Compound	Space group	Theory	Cohesive energy Ec including the spin-orbit interaction [eV per atom]
MgCaCu	Pnma, #62	ML-r²SCAN+rVV10	2.80
MgAl₂Ga₂HgTe₈	Pnn2, #34	ML-r²SCAN+rVV10	2.91
Ba₉Pb₃C₂	P3̄m1, #164	ML-r²SCAN	3.16
Sc15Zn5Rh18Au	I4/mmm	ML-r²SCAN	5.20
AgAu₂Zn₃	Cmmm, #65	ML-r²SCAN	2.58
In₃Cu₄Ag₂	Cmcm, #63	ML-r²SCAN	3.11
SrBa₅Br₁₂	P6̄m2, #187	ML-r²SCAN+rVV10	4.12
SrMnRhAu2	I-4m2	ML-r²SCAN	3.97
Zr₃PtGa₃	C2/m, #12	ML-r²SCAN	5.18
C₈H₄IN₂OTl	P2₁/c, #14	ML-r²SCAN+rVV10	5.09
WNi₈Ru₃	P3m1, #156	ML-r²SCAN	5.15
SrTa₄O₁₁	R32, #155	ML-r²SCAN	7.17
N-phase NaNbO₃	-	ML-r²SCAN	5.96
La₆PSe₃S₂	R3̄, #148	ML-r²SCAN+rVV10	5.84
Ca2Au2Ni	P4/mbm	ML-r²SCAN	3.73
Zn₂TeSe	Cm, #8	ML-r²SCAN+rVV10	2.71